At the ML-DFT-r2SCAN level, Ca2PtTi3 (Fmmm) shows an imaginary part of the dielectric constant due to interband transitions at 1 eV of 30.6. According to ML-r²SCAN+rVV10, LaHg2Sb2 (Cmcm) has an imaginary part of the dielectric constant due to interband transitions at 1 eV of 25.7. At the ML-DFT-r2SCAN level, Sr2MgAg4Zn3 (P-4m2) shows an imaginary part of the dielectric constant due to interband transitions at 1 eV of 33.8. According to ML-DFT-r2SCAN, MgBa2 (Immm) has an imaginary part of the dielectric constant due to interband transitions at 1 eV of 24.3. At the ML-DFT-r2SCAN level, Ge2TaGa (I4/mmm) shows an imaginary part of the dielectric constant due to interband transitions at 1 eV of 31.1. According to ML-DFT-r2SCAN, Ba3Mg4In2 (C2/m) has an imaginary part of the dielectric constant due to interband transitions at 1 eV of 31.4. At the ML-DFT-r2SCAN level, Zn2Au5GeB2 (P4/mbm) shows an imaginary part of the dielectric constant due to interband transitions at 1 eV of 49.7. At the ML-DFT-r2SCAN level, Y5Zn4Ga (P4/mmm) shows an imaginary part of the dielectric constant due to interband transitions at 1 eV of 12.3. At the ML-DFT-r2SCAN level, Li2Ir2Ga3 (C2/m) shows an imaginary part of the dielectric constant due to interband transitions at 1 eV of 31.4. According to ML-r²SCAN+rVV10, Ba8LaBi2P2 (R-3m) has an imaginary part of the dielectric constant due to interband transitions at 1 eV of 6.8. At the ML-DFT-r2SCAN level, ScTiCuGa (F-43m) shows an imaginary part of the dielectric constant due to interband transitions at 1 eV of 34.9. According to ML-DFT-r2SCAN, ordered CaIn3.5Al0.5 (I4/mcm) has an imaginary part of the dielectric constant due to interband transitions at 1 eV of 39.3. According to ML-DFT-r2SCAN, Au2BiP2 (Cmcm) has an imaginary part of the dielectric constant due to interband transitions at 1 eV of 27.8. According to ML-DFT-r2SCAN, Hf3Mn3Fe3Re3P10 (Pmm2) has an imaginary part of the dielectric constant due to interband transitions at 1 eV of 29.6. At the ML-DFT-r2SCAN level, Y2Mg2Sc2In9Sn9 (P-1) shows an imaginary part of the dielectric constant due to interband transitions at 1 eV of 69. At the ML-DFT-r2SCAN level, SiAg3Ga3 (Pmmn) shows an imaginary part of the dielectric constant due to interband transitions at 1 eV of 56. According to ML-DFT-r2SCAN, Pt4Pd3 (Pm-3m) has an imaginary part of the dielectric constant due to interband transitions at 1 eV of 42.2. At the ML-DFT-r2SCAN level, Pr4Pt10Al21 (C2/m) shows an imaginary part of the dielectric constant due to interband transitions at 1 eV of 31.3. At the ML-DFT-r2SCAN level, AlGa2SnBi2Pd3 (P4/mmm) shows an imaginary part of the dielectric constant due to interband transitions at 1 eV of 49.2. According to ML-DFT-r2SCAN, Zr3CuMn2Al3 (P-62m) has an imaginary part of the dielectric constant due to interband transitions at 1 eV of 36.6. According to ML-DFT-r2SCAN, Sc4CCd2 (Cmmm) has an imaginary part of the dielectric constant due to interband transitions at 1 eV of 23.9. According to ML-DFT-r2SCAN, BaNiGa2Bi (Imm2) has an imaginary part of the dielectric constant due to interband transitions at 1 eV of 34.2. At the ML-DFT-r2SCAN level, La2Mg3SnGe4 (P-4m2) shows an imaginary part of the dielectric constant due to interband transitions at 1 eV of 23.0. At the ML-DFT-r2SCAN level, Ba2Ni6ZnIn (R-3) shows an imaginary part of the dielectric constant due to interband transitions at 1 eV of 32.5.